{"compound": "Sr2CuAg3", "space_group": "Fmmm", "method": "ML-r²SCAN", "shear modulus G [GPa]": 19}
{"compound": "Sc2Te3", "space_group": "R-3m", "method": "ML-PBEsol", "shear modulus G [GPa]": 16}